In place of calculations or measurements, all entries below give a machine-learned model's estimate of what the named method would yield. Some random noise has been added.

The value we adopt for the estimated HSE06 binding energy (positive if they attract) (between neutral defects) of Al on Ge's site next to Ru on Ge's site in diamond-cubic Ge (Fd-3m) is 0.1 eV.
For the binding energy of the complex (positive = bound) for neutral defects for interstitial F paired with interstitial Ta in zinc-blende InP (F-43m, No. 216), the estimated HSE06 value is 1.7 eV.
With the estimated HSE06 functional, the interstitial detachment energy (cost of moving the added interstitial far from the cluster, all species neutral) for a single N interstitial held at a cluster of three Al substituted next to a vacancy in diamond-cubic Ge works out to 6.0 eV.
We consider WSi-terminated W5Si3(110) (W5Si3 structure) coated with Ga(010), with 11.0 Cl atoms per square nanometre at the boundary (remark: this method has passed no lab check, and failed one on pairs that react), for which the estimated r²SCAN+rVV10 interfacial work of separation is 1.14 J m-2.
In this work, the binding energy E_b (positive means attraction) for neutral defects for Fe on Si's site next to La on Ge's site in zinc-blende SiGe (F-43m, an ordered alloy) at the estimated HSE06 level is about 1.8 eV.
Estimated r2SCAN work of separation after relaxation for the Sn(100)/Mo5Si3(101) (W5Si3 structure) interface after the addition of Cl at 13.5 atoms per nm² (remark: not checked against measurements): 0.9 J m-2.
For a complex of an yttrium substitutional on silicon and a scandium substitutional on silicon (YSi–ScSi) in zinc-blende Si0.5Ge0.5 (compositionally ordered alloy), the estimated HSE06 binding energy for neutral pair from neutral constituents (positive if bound) is 1.4 eV.
